Approximate values from a learned model for materials that may not exist (not simulated directly).

## P42/mnm MnF2 (110) deposited on R-3m RbLuO2 (0001)
ML-r2SCAN+rVV10 results
remark: this method failed a lab check
W_sep: 0.35 J/m²

## amorphous Pd48Al32Ta20 oxide
ML-r2SCAN+rVV10 results
remark: a learned potential made the glass
ρ: 5.84 g/cm³

## monoclinic Ti2BiNaSe2S4 [C2/m]
ML-r2SCAN+rVV10 results
ΔE_f: -1.19 eV atom⁻¹

## rhombohedral CuLi4I5 [R3m], S_{I} center
ML-r2SCAN+rVV10 with HSE06 band edges results
remark: further charges may be stable
donor level (0/1+) above E_v: 0.39 eV

## (1-11) triclinic TaCa2Te4 surface [P-1]
ML-DFT (r2SCAN) results
surface energy per unit area: 0.29 J/m²

## (100) tetragonal ErAsS4 surface [I41/amd]
ML-DFT (r2SCAN) results
surface energy per unit area: 0.23 J/m²

## a-Te0.54Ge0.3P0.11Se0.05
ML-r2SCAN+rVV10 results
remark: a learned potential made the glass
ρ: 5.13 g/cm³

## tetragonal NiAl2Ti3ThC2 [P4/mmm]
ML-DFT (r2SCAN) results
bulk modulus K: 153 GPa

## P2/c InTaO4 (110) deposited on Fd-3m Si (100), lattice match 4
ML-r2SCAN+rVV10 results
remark: this method failed a lab check
W_sep: 1.73 J/m²

## monoclinic Ca3TeS2 [P21/c]
ML-DFT (r2SCAN) results
hole effective mass: 0.69 m_e

## CsTl2Ag3Sb2 [R-3m]
ML-r2SCAN+rVV10 results
electron band mass: 0.239 m_e

## Sr4Ta2O9 [P-3c1]
ML-DFT (r2SCAN) results
electron band mass: 0.77 m_e

## rhombohedral Th2Sc2N3 [R-3m]
ML-DFT (r2SCAN) results
estimated energy gap: 0.00 eV

## hexagonal Bi2Ti6As [P-62m]
ML-r2SCAN+rVV10 results
modulus of rigidity (G): 46.3 GPa

## SrCaCdCl6 [P-31m]
ML-r2SCAN+rVV10 results
electron band mass: 0.57 m_e

## Sr2HgP2 [Cmc21]
ML-r2SCAN+rVV10 results
electron band mass: 0.160 m_e

## MgIn2GeAs4 [I-42m]
ML-DFT (r2SCAN) results
estimated energy gap: 0.67 eV

## triclinic In8FeMn3Cu4O20 [P-1]
ML-hybrid DFT (HSE06) results
estimated energy gap: 1.81 eV

## amorphous Al0.5Y0.5O1.29N0.14–GaN interface
ML-r2SCAN with hybrid band edges results
remark: a learned potential made the glass; this method failed a lab check
conduction band lineup (Al0.5Y0.5O1.29N0.14 measured from GaN): 1.76 eV

## tetragonal In4RuY5 [P4/mmm]
ML-DFT (r2SCAN) results
estimated energy gap: 0.00 eV

## Sc3RuC4/Ga2AsSb (001) metal-semiconductor junction
ML-DFT (r2SCAN) results
energy per unit interface area: -0.19 J/m²

## Cu3Au (111) coating on HfSiO4 (100)
ML-r2SCAN+rVV10 results
remark: this method failed a lab check
W_sep: 0.78 J/m²

## (001) triclinic C17H17BrN2 surface [P-1]
ML-DFT (r2SCAN) results
VBM depth below vacuum: 5.21 eV

## amorphous P15As17Te60S8
ML-r2SCAN with HSE06's shift results
remark: a learned potential made the glass; this method failed a lab check
estimated Tauc-plot optical bandgap: 0.63 eV

## Li8Sr3Ca3Ti4N12 [P2]
ML-hybrid DFT (HSE06) results
estimated energy gap: 3.25 eV

## tetragonal PdIr2La [P4/mmm]
ML-DFT (r2SCAN) results
ΔE_f: -0.39 eV atom⁻¹

## tetragonal Ru2PtHfB [P4/mmm]
ML-DFT (r2SCAN) results
Drude plasma frequency: 3.45 eV

## P43212 ZnP2 (001) deposited on I4mm Pb2ZrTiO6 (110) [perovskite (100)]
ML-r2SCAN+rVV10 results
remark: this method failed a lab check
W_sep: 0.95 J/m²

## interface of AlAsP (31.25% P) with In0.8125Al0.1875As0.5625Sb0.4375, coherently strained to (001)-oriented GaAs
ML-HSE06+SOC results
remark: this method failed a lab check
valence band lineup (AlAs0.6875P0.3125 measured from In0.8125Al0.1875As0.5625Sb0.4375): -1.44 eV

## Li4CaIn2 [R-3m]
ML-DFT (r2SCAN) results
ΔE_f: -0.32 eV atom⁻¹

## a-Ta0.59Ba0.26B0.15O1.96
ML-r2SCAN+rVV10 results
remark: a learned potential made the glass
ΔE_f: -3.09 eV atom⁻¹

## cubic CuLu3O6 [Fd-3m]
ML-G0W0 with spin-orbit coupling results
estimated energy gap: 1.73 eV